Surrogate-model predictions

Within estimated HSE06, K on Hf's site next to Lu on Hf's site in monoclinic HfO2 is found to have a binding energy for K_Hf(+1) + Lu_Hf(0) → K_Hf–Lu_Hf(+1) of 0.51 eV.
Within ML-estimated HSE06, interstitial F next to interstitial Li in beta-Ga2O3 (remark: shallow levels aren't counted) is found to have a +1/0 ionization level above the VBM of 0.85 eV.